Machine-learning estimates (not calculations)

Calculations on Ni(111)/C(0001) (graphite structure) with ML-r2SCAN+rVV10 (remark: this method failed a lab check) yield a work of separation W_sep of 0.49 J m⁻².
Calculations on Os(0001) on Mo2N(001) (anti-anatase structure) with ML-r2SCAN+rVV10 (remark: this method failed a lab check) yield a work of separation W_sep of 4.33 J m⁻².
With ML-r2SCAN+rVV10, we obtain for Sc(0001)/YAlO3(010) (orthorhombic perovskite structure) (remark: this method failed a lab check) a work of separation W_sep of 3.28 J m⁻².
With ML-r2SCAN+rVV10, we obtain for V(110)/SrMoO4(001) (scheelite structure) (remark: this method failed a lab check) a work of separation W_sep of 2.48 J m⁻².
With ML-r2SCAN+rVV10, we obtain for Os(0001)/TaSi2(11−21) (C40 structure) (remark: this method failed a lab check) a work of separation W_sep of 4.90 J m⁻².
Calculations on Ir(001)/W-ended W2B(001) (CuAl2 structure) with ML-r2SCAN+rVV10 (remark: this method failed a lab check) yield a work of separation W_sep of 6.59 J m⁻².
With ML-r2SCAN+rVV10, we obtain for Sb(0001) on TaSi2(10−11) (C40 structure) (remark: this method failed a lab check) a work of separation W_sep of 1.12 J m⁻².
Calculations on Ta(110)/NbB(111) (CrB structure) with ML-r2SCAN+rVV10 (remark: this method failed a lab check) yield a work of separation W_sep of 4.97 J m⁻².
With ML-r2SCAN+rVV10, we obtain for Cd(0001) on Ti-ended TiB2(0001) (aluminium diboride structure) (remark: this method failed a lab check) a work of separation W_sep of 3.02 J m⁻².
Calculations on Fe(110)/Ti-ended Ti2AlC(0001) (211 MAX structure) with ML-r2SCAN+rVV10 (remark: this method failed a lab check) yield a work of separation W_sep of 4.91 J m⁻².
With ML-r2SCAN+rVV10, we obtain for La(111)/MoSi-ended Mo3Si(001) (A15 structure) (remark: this method failed a lab check) a work of separation W_sep of 3.06 J m⁻².
With ML-r2SCAN+rVV10, we obtain for Os(0001)/Ti-ended TiB2(0001) (aluminium diboride structure) (remark: this method failed a lab check) a work of separation W_sep of 6.26 J m⁻².